Machine-learning estimates

1. Ca(111) in contact with VN(001): ML-r²SCAN+rVV10 (remark: this method failed a lab check) ideal work of separation 1.58 J m⁻²
2. ZnInMoF6 (space group P312, no. 149): ML-r²SCAN+U K0 36.7 GPa
3. WHf3 on amorphous ZrO2: ML-DFT (r2SCAN) (remark: a learned potential made the glass; this method failed a lab check) metal gate effective work function 3.70 eV
4. C9H13EuCl4O9 (space group P-1, no. 2): ML-r²SCAN+rVV10 free-carrier plasma frequency 0.30 eV